{"compound": "tetragonal FeIn₂Se₄", "space_group": "P4̄m2", "method": "ML-DFT-r2SCAN", "c-axis electron effective mass [m_e]": 0.23}
{"compound": "monoclinic RbAg(OH)₄", "space_group": "P2₁/c", "method": "ML-DFT-r2SCAN", "c-axis electron effective mass [m_e]": 2.0}
{"compound": "orthorhombic Ba₂Pb₂YCu₃O₈", "space_group": "Pmna", "method": "ML-DFT-r2SCAN", "c-axis electron effective mass [m_e]": 1.2}
{"compound": "orthorhombic FrYZnSe₃", "space_group": "Cmcm", "method": "ML-r²SCAN+rVV10", "c-axis electron effective mass [m_e]": 0.9}
{"compound": "tetragonal CaTeO₃", "space_group": "I4/mcm", "method": "ML-DFT-r2SCAN", "c-axis electron effective mass [m_e]": 1.2}
{"compound": "hexagonal RbSrAs", "space_group": "P6̄m2", "method": "ML-r²SCAN+rVV10", "c-axis electron effective mass [m_e]": 0.17}
{"compound": "CaLaZn(PO4)F4", "space_group": "C2", "method": "ML-DFT-r2SCAN", "c-axis electron effective mass [m_e]": 3}
{"compound": "orthorhombic Zn₂SnGeN₄", "space_group": "Pmn2₁", "method": "ML-DFT-r2SCAN", "c-axis electron effective mass [m_e]": 0.14}
{"compound": "orthorhombic KCuBr₂", "space_group": "Cmcm", "method": "ML-r²SCAN+rVV10", "c-axis electron effective mass [m_e]": 0.3}
{"compound": "NaCe(BiS3)2", "space_group": "Pmc21", "method": "ML-r²SCAN+U", "c-axis electron effective mass [m_e]": 3}
{"compound": "Rb2KAlP2", "space_group": "Ibam", "method": "ML-r²SCAN+rVV10", "c-axis electron effective mass [m_e]": 0.25}
{"compound": "orthorhombic CrTeO₄", "space_group": "F222", "method": "ML-DFT-r2SCAN", "c-axis electron effective mass [m_e]": 1.1}
{"compound": "orthorhombic Na₂PrCl₅", "space_group": "Pnma", "method": "ML-r²SCAN+rVV10", "c-axis electron effective mass [m_e]": 5}
{"compound": "orthorhombic K₂PdSe₂", "space_group": "Immm", "method": "ML-DFT-r2SCAN", "c-axis electron effective mass [m_e]": 9}
{"compound": "orthorhombic SrLaAgTe₂Se", "space_group": "Cmcm", "method": "ML-r²SCAN+rVV10", "c-axis electron effective mass [m_e]": 1.1}
{"compound": "trigonal Rb₃KAu₆S₅", "space_group": "P31m", "method": "ML-r²SCAN+rVV10", "c-axis electron effective mass [m_e]": 0.8}
{"compound": "orthorhombic Bi₂GaTaO₇", "space_group": "Imma", "method": "ML-DFT-r2SCAN", "c-axis electron effective mass [m_e]": 0.6}
{"compound": "orthorhombic Ba₂ErV₆P₃O₂₁", "space_group": "P2₁2₁2₁", "method": "ML-DFT-r2SCAN", "c-axis electron effective mass [m_e]": 17}
{"compound": "hexagonal K₆MoAs₄", "space_group": "P6₃mc", "method": "ML-r²SCAN+rVV10", "c-axis electron effective mass [m_e]": 4}
{"compound": "hexagonal SnBr₂", "space_group": "P6̄2m", "method": "ML-DFT-r2SCAN", "c-axis electron effective mass [m_e]": 0.6}
{"compound": "rhombohedral EuMg(CO₃)₂", "space_group": "R3̄", "method": "ML-DFT-r2SCAN", "c-axis electron effective mass [m_e]": 1.9}
{"compound": "KRbBe2F6", "space_group": "P-1", "method": "ML-DFT-r2SCAN", "c-axis electron effective mass [m_e]": 0.6}
{"compound": "CdZn4Te4Se", "space_group": "Imm2", "method": "ML-r²SCAN+rVV10", "c-axis electron effective mass [m_e]": 0.12}
{"compound": "tetragonal Tl₂ZnSiTe₄", "space_group": "I4̄2m", "method": "ML-r²SCAN+rVV10", "c-axis electron effective mass [m_e]": 0.26}
{"compound": "trigonal FeCoNi₂Ag₃F₁₂", "space_group": "P3̄1c", "method": "ML-r²SCAN+U", "c-axis electron effective mass [m_e]": 16}
{"compound": "tetragonal Rb₂InGaSe₄", "space_group": "I4̄", "method": "ML-r²SCAN+rVV10", "c-axis electron effective mass [m_e]": 0.28}
{"compound": "LaCeGa12SeO17", "space_group": "P3m1", "method": "ML-DFT-r2SCAN", "c-axis electron effective mass [m_e]": 0.5}
{"compound": "trigonal SrZrTa₂O₈", "space_group": "P3̄m1", "method": "ML-DFT-r2SCAN", "c-axis electron effective mass [m_e]": 3}
{"compound": "AgZnPdF6", "space_group": "P42nm", "method": "ML-r²SCAN+U", "c-axis electron effective mass [m_e]": 5}
{"compound": "tetragonal BeAs₂", "space_group": "P4₁2₁2", "method": "ML-DFT-r2SCAN", "c-axis electron effective mass [m_e]": 0.7}
{"compound": "Mg2Ga2O5", "space_group": "C2/m", "method": "ML-DFT-r2SCAN", "c-axis electron effective mass [m_e]": 0.3}
{"compound": "KMoH2Cl8", "space_group": "Cm", "method": "ML-r²SCAN+U+rVV10", "c-axis electron effective mass [m_e]": 4}